Estimates, from a fitted model

Columns: ML-estimated Knoop hardness [GPa]; ML-estimated enthalpy of formation [eV atom⁻¹]; ML-estimated compression modulus [GPa]; ML-estimated melting point [K]; ML-estimated Debye temperature [K]
NiSi0.92Al0.08 6.1 -0.46 165 1280 490
Co3Sn4 5.8 -0.10 122 1183 320
Li3Cd2 0.8 -0.21 29.5 641 240
La0.808Bi2.92Te0.202Pb0.02Se1.73S0.32 1.1 -0.75 52 1115 170
VTiZr 3.0 -0.04 103 1600 230
NaHg1.96Pd0.04 0.75 -0.25 28.0 597 140
HfC2 18 -0.48 216 2984 510
CrCo4 2.0 0.03 191 1597 520